Learned estimates of DFT results for known or invented materials (not calculations).

## Ga7Pt4Te [P4/mmm]
ML-DFT (r2SCAN) results
shear modulus μ: 23 GPa

## crystalline W3Be gate on a-ZrO2
ML-DFT (r2SCAN) results
remark: a learned potential made the glass
unrelaxed work of separation: 3.2 J m-2

## CaHfN2 [I-42d], La on Ca's site
ML-r2SCAN with HSE06 band edges results
remark: further charges may be stable
(0/+1) level relative to the valence band maximum: 3.3 eV

## hexagonal Mg5Pb3Ge (10-11) surface [P63/mcm, no. 193]
an ML model of the study of adsorption in HSE06+D4 (starting from r2SCAN's structures) results
ΔE_ads of S (HSE06-D4): -1.6 eV

## amorphous Ho0.8Al0.2O1.29N0.14 on 4H-SiC
ML-r2SCAN with hybrid band edges results
remark: a learned potential made the glass; this method failed a lab check; 4f levels left out
electron barrier height: 0.2 eV

## hexagonal Y2TlB (10-10) surface [P63/mmc, no. 194]
ML-DFT (r2SCAN) results
workfunction: 3.1 eV

## amorphous (Al2O3)0.345(HfO2)0.561(Ta2O5)0.094
ML-DFT (r2SCAN) results
remark: a learned potential made the glass
low-frequency dielectric constant: 14

## rhombohedral SnGeSb2 (10-11) surface [R-3m, no. 166]
ML-r2SCAN+rVV10 results
surface energy: 0.6 J m-2

## LuSi on top of CdS(0001)
ML-r2SCAN with HSE06 band edges results
remark: this method failed a lab check
n-SBH: -0.4 eV

## monolayer GaTe on Rh(100)
ML-r2SCAN+rVV10 results
unrelaxed work of separation W_sep: 1.6 J m-2

## orthorhombic Ga3GeCN3 [Pmn21, no. 31], S substitutional on N (S_N)
ML-r2SCAN with HSE06 band edges results
remark: further charges may be stable
(0/+1) level relative to the valence band maximum: 3.0 eV

## orthorhombic Na2SeO4 [Pbcn, no. 60]
ML-DFT (r2SCAN) results
r2SCAN electronic dielectric constant: 2.4